Properties predicted by machine learning for real and hypothetical materials.

C₁₂H₁₂Dy₂N₂S₁₆ in P-1; ML-r2SCAN+rVV10 (remark: 4f levels left out); predicted hydrostatic deformation potential of the gap (dE_g/dlnV): 1.11 eV
Na₅O₁₃PPd₂Si₂ in P-1; ML-r2SCAN; predicted hydrostatic deformation potential of the gap (dE_g/dlnV): -1.28 eV
C₆H₆Cl₂O₂ in P2₁/c; ML-r2SCAN+rVV10; predicted hydrostatic deformation potential of the gap (dE_g/dlnV): 1.01 eV
BeO₁₂Se₃Zr in R3c; ML-r2SCAN; predicted hydrostatic deformation potential of the gap (dE_g/dlnV): -2.52 eV
Ca₂MoO₆P in C2/m; ML-r2SCAN+U; predicted hydrostatic deformation potential of the gap (dE_g/dlnV): -1.27 eV
RbSbTe₂ in I4/mcm; ML-r2SCAN+rVV10; predicted hydrostatic deformation potential of the gap (dE_g/dlnV): 1.93 eV
Ca₂O₁₂Pd₂SSe in P-31c; ML-r2SCAN; predicted hydrostatic deformation potential of the gap (dE_g/dlnV): -1.81 eV
CeO₆Se₂ in P2₁/c; ML-r2SCAN; predicted hydrostatic deformation potential of the gap (dE_g/dlnV): -1.41 eV
BeS₂Zn in Pmc2₁; ML-r2SCAN; predicted hydrostatic deformation potential of the gap (dE_g/dlnV): 1.18 eV
ORb₆S₆Si₂ in P2₁/c; ML-r2SCAN+rVV10; predicted hydrostatic deformation potential of the gap (dE_g/dlnV): -4.57 eV
O₅Sn₃ in P-1; ML-r2SCAN+U; predicted hydrostatic deformation potential of the gap (dE_g/dlnV): 1.63 eV
PbSe2 in C2/c; ML-r2SCAN+rVV10; predicted hydrostatic deformation potential of the gap (dE_g/dlnV): 1.53 eV